Estimates for ideal, clean interfaces

Pnma Ni2Si(100) on C2/m TaSb2(20-1) / ML-r2SCAN+rVV10 / separation work 2.57 J/m^2
WTe2(001)/BaCeO3(001) stack / ML-r2SCAN+rVV10 (remark: this method failed a lab check: work of separation) / separation work 0.46 J/m^2
LaScO3(100)/NaBr(110) stack / ML-r2SCAN+rVV10 / separation work 0.96 J/m^2
Pt3Sn(111)/NiSi(011) (MnP type) / ML-r2SCAN+rVV10 (remark: this method has passed no lab check, and failed one on pairs that react) / ideal work of separation (W_sep) 3.18 J/m^2
ScF3(100)/KNbO3(010) stack / ML-r2SCAN+rVV10 / separation work 1.52 J/m^2
R-3c Ni3C(11-23) on Pnma NiGe(001) / ML-r2SCAN+rVV10 / separation work 3.27 J/m^2
La(111)/GeO2(110) (rutile structure) / ML-r2SCAN+rVV10 (remark: this method failed a lab check: a work of adhesion's change between two substrates) / ideal work of separation (W_sep) 2.76 J/m^2
Pb(001)/ZrSi(111) (FeB type) / ML-r2SCAN+rVV10 (remark: this method has passed no lab check, and failed one on pairs that react) / ideal work of separation (W_sep) 1.38 J/m^2